These calculated values have been blurred a little, so none is exact

monoclinic HfO2, C_O substitutional defect and one In atom in place of a host Hf atom side by side
functional: approximate HSE06
binding energy (Fermi level at the conduction band's bottom): -0.22 eV